Machine-learning estimates, not calculations

1. HfZrO4 (Pc), Ta on Zr's site next to interstitial N, an ordered alloy: ML-predicted HSE06 pair binding energy (Ta_Zr(-3) + N_i(-1) → Ta_Zr–N_i(-4)) 0.12 eV
2. wurtzite GaN (P63mc), Mn at an interstitial site in the first coordination shell of a single Ni interstitial: ML-predicted HSE06 (remark: shallow levels aren't counted) location of ε(+3/+2) above the valence band edge 0.92 eV
3. α-quartz SiO2, extra F atom between lattice sites immediately neighbouring the Ba-on-Si substitution: ML-HSE06 (remark: shallow levels aren't counted) location of ε(-1/-2) above the valence band edge 3.87 eV
4. GaAs (F-43m), Fe migration by the interstitial mechanism, zinc-blende, charge +3: ML-predicted r2SCAN migration barrier 0.86 eV
5. rutile SnO2, Sb_Sn substitutional defect next to Re occupying one Sn site: estimated HSE06 (remark: shallow levels aren't counted) ε(+4/+3) above the valence band maximum 1.34 eV
6. C (Fd-3m), nearest-neighbor pair of a Mn interstitial and a Sb atom occupying a C site: ML-estimated HSE06 complex binding energy for total charge 0 2.11 eV
7. wurtzite AlN, As on N's site next to C on N's site: ML-predicted HSE06 (remark: shallow levels aren't counted) charge transition level (+1/0) below the conduction band minimum 3.7 eV
8. Ge, migration of the vanadium interstitial, q = +3: ML-estimated DFT-r2SCAN migration barrier 0.95 eV
9. rhombohedral LaAlO3, W atom occupying an Al site paired with a vacancy on the La site: ML-predicted HSE06 binding energy (positive if they attract) (W_Al(+3) + v_La(-3) → W_Al–v_La(0)) 1.82 eV
10. zincite (ZnO), Be on Zn's site next to C on O's site: ML-HSE06 binding energy (positive if they attract) (Be_Zn(0) + C_O(-1) → Be_Zn–C_O(-1)) 0.09 eV
11. In2O3 (Ia-3), P migration by the interstitial mechanism, bixbyite, charge +1: ML-estimated r2SCAN migration barrier 1.68 eV
12. Y3Al5O12, Sn_int in the 0 charge state, garnet: ML-estimated r2SCAN hopping barrier for long-range diffusion 0.71 eV
13. β-Si3N4 (P63/m), Fe occupying one Si site and C substituting for N side by side: estimated HSE06 (remark: shallow levels aren't counted) transition level above valence band (+1/0) 0.76 eV
14. 4H-SiC (P63mc), Cl_C substitutional defect as a nearest neighbour of Au at a site normally held by Si: surrogate HSE06 binding energy (positive if they attract) (Fermi level at the conduction band's bottom) 2.78 eV
15. BN, Pt_int(0), zinc-blende: ML-r2SCAN activation energy for migration 1.28 eV
16. Al2O3 (C2/m), interstitially diffusing F with charge +1, θ-phase: surrogate r2SCAN migration energy 1.36 eV